ML-r2SCAN predicts that a neutral Ge vacancy in TiGe (Pnma) (Ge-rich) has a unrelaxed formation energy of 2.5 eV.

ML-r2SCAN predicts that a neutral F vacancy defect (VF) in NaHF2 (I4/mcm) (μ_F at the F-rich limit) has a unrelaxed formation energy of 7 eV.

ML-r2SCAN gives a neutral Mg vacancy in MgNi4Zn (F-43m) (Mg-rich) a unrelaxed formation energy of 2.7 eV.

ML-r2SCAN predicts that a neutral W vacancy defect (VW) in WGe2 (I4/mmm) (μ_W at the W-rich limit) has a unrelaxed formation energy of 1.5 eV.

ML-r2SCAN gives a neutral Ge vacancy in Y3Ge (P63/mmc) (Ge-rich) a unrelaxed formation energy of 3.6 eV.

ML-r2SCAN predicts that a neutral S vacancy defect (VS) in CuInSiS4 (I-4) (μ_S at the S-rich limit) has a unrelaxed formation energy of 3.5 eV.

ML-r2SCAN predicts that a neutral Sr vacancy defect (VSr) in Cs2Sr2Te3 (R-3m) (μ_Sr at the Sr-rich limit) has a unrelaxed formation energy of 6 eV.

ML-r2SCAN predicts that a neutral In vacancy defect (VIn) in TbInGe (Cmcm) (μ_In at the In-rich limit) has a unrelaxed formation energy of 1.0 eV.

ML-r2SCAN predicts that a neutral Ir vacancy defect (VIr) in Ca2Ir3Sn9 (Cmcm) (μ_Ir at the Ir-rich limit) has a unrelaxed formation energy of 2.4 eV.

ML-r2SCAN gives a neutral Mg vacancy in ScMgIn (P-62m) (Mg-rich) a unrelaxed formation energy of 1.4 eV.

ML-r2SCAN predicts that a neutral Ba vacancy defect (VBa) in BaTeF6 (R-3) (μ_Ba at the Ba-rich limit) has a unrelaxed formation energy of 13 eV.

ML-r2SCAN predicts that a neutral Ga vacancy defect (VGa) in Zr5Ga3N (P63/mcm) (μ_Ga at the Ga-rich limit) has a unrelaxed formation energy of 3.1 eV.

ML-r2SCAN predicts that a neutral Ge vacancy defect (VGe) in ZnGeN2 (Pna21) (μ_Ge at the Ge-rich limit) has a unrelaxed formation energy of 9 eV.

ML-r2SCAN gives a neutral Se vacancy defect (VSe) in Se3Ru (Pnma) (μ_Se at the Se-rich limit) a unrelaxed formation energy of 2.4 eV.

ML-r2SCAN predicts that a neutral Ba vacancy defect (VBa) in Ba4GaCuSi6Pt4 (I4/mmm) (μ_Ba at the Ba-rich limit) has a unrelaxed formation energy of 3.6 eV.

ML-r2SCAN predicts that a neutral Y vacancy defect (VY) in YB2 (P63/mmc) (μ_Y at the Y-rich limit) has a unrelaxed formation energy of 4.5 eV.

ML-r2SCAN gives a neutral Bi vacancy in Ti2Cr3Ga2Bi3 (C2/m) (Bi-rich) a unrelaxed formation energy of 1.9 eV.

ML-r2SCAN predicts that a neutral Se vacancy defect (VSe) in MnZn2AlSe4 (I-42m) (μ_Se at the Se-rich limit) has a unrelaxed formation energy of 4.4 eV.

ML-r2SCAN predicts that a neutral Hf vacancy defect (VHf) in K6CuHf2O8 (P-1) (μ_Hf at the Hf-rich limit) has a unrelaxed formation energy of 16 eV.

ML-r2SCAN predicts that a neutral La vacancy in LaGe2 (Cmcm) (La-rich) has a unrelaxed formation energy of 4.7 eV.

ML-r2SCAN predicts that a neutral P vacancy defect (VP) in NaMnP (Pnma) (μ_P at the P-rich limit) has a unrelaxed formation energy of 3.7 eV.

ML-r2SCAN gives a neutral Mn vacancy defect (VMn) in La3Mn4Sn4 (Immm) (μ_Mn at the Mn-rich limit) a unrelaxed formation energy of 1.0 eV.

ML-r2SCAN predicts that a neutral Zr vacancy defect (VZr) in Sr2ZrTiO6 (I4mm) (μ_Zr at the Zr-rich limit) has a unrelaxed formation energy of 19 eV.

ML-r²SCAN+rVV10 predicts that a neutral Te vacancy defect (VTe) in K2TeCl6 (Fm-3m) (μ_Te at the Te-rich limit) has a unrelaxed formation energy of 7 eV.

ML-r2SCAN predicts that a neutral O vacancy defect (VO) in SeO2 (P41212) (μ_O at the O-rich limit) has a unrelaxed formation energy of 2.4 eV.

ML-r2SCAN predicts that a neutral N vacancy defect (Va_N) in V2NP (P63/mmc) (μ_N at the N-rich limit) has a unrelaxed formation energy of 3.0 eV.

ML-r2SCAN gives a neutral Ti vacancy defect (VTi) in ScTiC2 (R-3m) (μ_Ti at the Ti-rich limit) a unrelaxed formation energy of 9 eV.

ML-r2SCAN gives a neutral O vacancy defect (VO) in Ba3YNd9O18 (P63/m) (μ_O at the O-rich limit) a unrelaxed formation energy of 7 eV.

ML-r²SCAN+rVV10 gives a neutral I vacancy defect (VI) in Ce3Si2S8I (C2/c) (μ_I at the I-rich limit) a unrelaxed formation energy of 3.5 eV.

ML-r2SCAN predicts that a neutral Zr vacancy defect (VZr) in Ta6Zr3N (R3) (μ_Zr at the Zr-rich limit) has a unrelaxed formation energy of 3.9 eV.

ML-r²SCAN+rVV10 predicts that a neutral In vacancy defect (VIn) in In3CoP4 (I-42m) (μ_In at the In-rich limit) has a unrelaxed formation energy of 4.3 eV.

ML-r2SCAN predicts that a neutral Cu vacancy defect (VCu) in Ta2Fe2CuMo4 (I4/mcm) (μ_Cu at the Cu-rich limit) has a unrelaxed formation energy of 2.0 eV.